Surrogate-model predictions

Compound	Space group	Case	Theory	Result
monoclinic ZrO2	P21/c	La on Zr's site next to interstitial Fe	estimated HSE06	binding energy (positive if they attract) (La_Zr(-1) + Fe_i(+1) → La_Zr–Fe_i(0)) 0.46 eV
c-Si	-	substitutional germanium impurity adjacent to a single vacancy	ML-HSE06	binding energy (positive if they attract) (between neutral defects) 0.43 eV
cubic GaP	-	beryllium substitutional on gallium adjacent to an yttrium substitutional on gallium	ML-predicted HSE06	binding energy (positive if they attract) (Fermi level at mid-gap) 0.15 eV
zinc blende SiGe	-	nitrogen substitutional on silicon adjacent to a selenium substitutional on germanium, ordered alloy	ML-HSE06	binding energy (positive if they attract) (between neutral defects) 1.99 eV
periclase (MgO)	-	carbon substitutional on oxygen adjacent to an oxygen-site vacancy	ML-HSE06	binding energy (positive if they attract) (between neutral defects) 1.41 eV
α-quartz SiO2	P3_221, trigonal	arsenic substitutional on oxygen adjacent to a silicon-site vacancy	ML-estimated HSE06	binding energy (positive if they attract) (As_O(-1) + v_Si(0) → As_O–v_Si(-1)) 7.97 eV
theta-Al2O3	-	lanthanum substitutional on aluminum adjacent to a sulfur substitutional on oxygen	ML-estimated HSE06	binding energy (positive if they attract) (between neutral defects) 0.23 eV
wurtzite AlN	-	germanium substitutional on aluminum adjacent to a strontium substitutional on aluminum	ML-estimated HSE06	binding energy (positive if they attract) (between neutral defects) 4.67 eV
rutile GeO2	-	aluminum substitutional on germanium adjacent to a potassium substitutional on germanium	surrogate HSE06	binding energy (positive if they attract) (Fermi level at the valence band's top) 1.17 eV
monoclinic HfO2	P21/c	Li on Hf's site next to Te on O's site	surrogate HSE06	binding energy (positive if they attract) (Li_Hf(-1) + Te_O(+6) → Li_Hf–Te_O(+5)) 6.44 eV
diamond-cubic Ge	Fd-3m	P on Ge's site next to interstitial Cl	ML-estimated HSE06	binding energy (positive if they attract) (P_Ge(+1) + Cl_i(0) → P_Ge–Cl_i(+1)) 0.31 eV
4H-SiC	-	boron substitutional on silicon adjacent to a magnesium substitutional on carbon	surrogate HSE06	binding energy (positive if they attract) (Fermi level at the valence band's top) 2.81 eV